Task: estimate the ML-r2SCAN meta-GGA result for the point defect V_{Rb}× in monoclinic Rb2AgHoF6 (space group P21/c) (Rb-rich regime).
Answer: energy of formation with atoms fixed at their unrelaxed positions 5.2 eV

Task: estimate the ML-r2SCAN+rVV10 result for the point defect V_{F}× in monoclinic BaPO3F (space group P21/c) (F-rich regime).
Answer: energy of formation with atoms fixed at their unrelaxed positions 6.3 eV

Task: estimate the ML-r2SCAN meta-GGA result for the point defect V_{Sr}× in orthorhombic Sr2Pm7Mg2Si5 (space group Immm) (Sr-rich regime).
Answer: energy of formation with atoms fixed at their unrelaxed positions 2.01 eV

Task: estimate the ML-r2SCAN meta-GGA result for the point defect V_{Mg}× in tetragonal Mg5RhPd4 (space group P4/mmm) (Mg-rich regime).
Answer: energy of formation with atoms fixed at their unrelaxed positions 2.68 eV

Task: estimate the ML-r2SCAN meta-GGA result for the point defect V_{Fe}× in orthorhombic Re4Fe2Ge5 (space group Ibam) (Fe-rich regime).
Answer: energy of formation with atoms fixed at their unrelaxed positions 1.02 eV

Q: What does ML-r2SCAN meta-GGA give for the point defect V_{Y}× in tetragonal YNb4Sc8 (space group I4/mmm) (Y-rich regime)?
A: The energy of formation with atoms fixed at their unrelaxed positions is 3.03 eV.

Task: estimate the ML-r2SCAN meta-GGA result for the point defect V_{N}× in orthorhombic YAl2N3 (space group Cmc21) (N-rich regime).
Answer: energy of formation with atoms fixed at their unrelaxed positions 5.03 eV

Task: estimate the ML-r2SCAN meta-GGA result for the point defect V_{B}× in rhombohedral CoB2 (space group R-3m) (B-rich regime).
Answer: energy of formation with atoms fixed at their unrelaxed positions 1.16 eV

Q: What does ML-r2SCAN+U give for a neutral Mn vacancy in Mn6O13 (space group C2/m) (Mn-rich)?
A: The energy of formation with atoms fixed at their unrelaxed positions is 10.2 eV.

Q: What does ML-r2SCAN meta-GGA give for a neutral Cr vacancy in RhCr2Te4 (space group C2/m) (Cr-rich)?
A: The energy of formation with atoms fixed at their unrelaxed positions is 1.29 eV.

Q: What does ML-r2SCAN meta-GGA give for the point defect V_{Ca}× in orthorhombic ordered CaGa1.5Al0.5 (space group Fmmm) (Ca-rich regime)?
A: The energy of formation with atoms fixed at their unrelaxed positions is 3.02 eV.

Task: estimate the ML-r2SCAN meta-GGA result for the point defect V_{Cu}× in tetragonal Nb8Zn9Cu2Mo (space group P4/mmm) (Cu-rich regime).
Answer: energy of formation with atoms fixed at their unrelaxed positions 1.26 eV